According to ML-DFT-r2SCAN, the V$_5$Si$_3$/GaSb(100) metal-semiconductor junction has an interface energy E$_{int}$ of 1.57 J/m².
At the ML-DFT-r2SCAN level, CuGa2 on ZnS(110) shows an interface energy E$_{int}$ of 0.68 J/m².
At the ML-DFT-r2SCAN level, the RhGe/Cd$_2$SeTe(001) metal-semiconductor junction shows an interface energy E$_{int}$ of 1.03 J/m².
At the ML-DFT-r2SCAN level, the LaC$_2$/Si(110) metal-semiconductor junction, with segregated Ga shows an interface energy E$_{int}$ of 0.26 J/m².
According to ML-DFT-r2SCAN, Lu on Ga2AsSb(110) has an interface energy E$_{int}$ of -2.85 J/m².
According to ML-DFT-r2SCAN, the Nb$_5$Si$_3$/β-Ga$_2$O$_3$(100) metal-semiconductor junction has an interface energy E$_{int}$ of 0.83 J/m².
At the ML-DFT-r2SCAN level, the Dy/Ga$_2$AsP(001) metal-semiconductor junction shows an interface energy E$_{int}$ of -3.62 J/m².
According to ML-DFT-r2SCAN, LaGa2 on AlN(0001) has an interface energy E$_{int}$ of 1.72 J/m².
According to ML-DFT-r2SCAN, TaC on ZnS(110) has an interface energy E$_{int}$ of 0.77 J/m².
According to ML-DFT-r2SCAN, the V$_2$AlC/Ge(111) metal-semiconductor junction has an interface energy E$_{int}$ of 0.60 J/m².
At the ML-DFT-r2SCAN level, RuSb on Si(001), with segregated Zn shows an interface energy E$_{int}$ of 0.14 J/m².
According to ML-DFT-r2SCAN, the Ca$_5$Ge$_3$/ZnS(001) metal-semiconductor junction has an interface energy E$_{int}$ of -1.40 J/m².